None of the values below was calculated or measured; each is a machine-learned estimate of what the named method would yield. Some random noise has been added.

Within surrogate DFT (r2SCAN), the bulk-to-interface segregation energy for P substituting for Ge at the interface that Ge(110) forms with ZrNi2Ga (relaxed from COD 1522464) (remark: an idealized interface) comes to -1.97 eV.
In the case of the Bi (arsenic type)/Ge(100) heterointerface hosting substitutional B (remark: an idealized interface), the interface segregation energy from surrogate DFT (r2SCAN) is 0.0 eV.
In the surrogate DFT (r2SCAN) description of the Cu_i defect at an interface site in the PdAs2/Si(100) stack (remark: an idealized interface), the best-site segregation energy is -1.10 eV.
The interface segregation energy (referenced to the dopant inside the semiconductor, negative if the best interface site attracts it) obtained with surrogate DFT (r2SCAN) for S occupying one Si site where LaSn3 meets Si(110) (remark: an idealized interface) is -2.99 eV.
Within the surrogate DFT (r2SCAN) approximation, the interfacial segregation energy for Mn at an interstitial site at the interface that Si(111) forms with CaGe2 (remark: an idealized interface) takes the value -0.7 eV.
